Surrogate-model predictions

compound & symmetry & case & functional & remark & -1/-3 transition level relative to the CBM (downward) [eV] \\
\hline
HfZrO4 & Pc & Ti occupying one Hf site with a single C atom replacing Zr as its nearest neighbour, an ordered alloy & surrogate HSE06 & shallow levels aren't counted & 1.17 \\